Properties predicted by machine learning for real and hypothetical materials (not calculations)

At the ML-DFT (r2SCAN) level, PbSr2KF7 in P-1 shows a conduction-band effective mass of 1.49 m_0.